These calculated values have been blurred a little, so none is exact

Compound & Space group & Case & Functional & Complex binding energy (isolated defects minus complex) for ($\mathrm{Y_{Hf}}$-$\mathrm{Cu_{i}}$) (q = +1) formed from $\mathrm{Y_{Hf}}$ (q = -1) + $\mathrm{Cu_{i}}$ (q = +2) [eV] \\
\hline
monoclinic HfO2 & P21/c & Y on Hf's site next to interstitial Cu & approximate HSE & 0.52 \\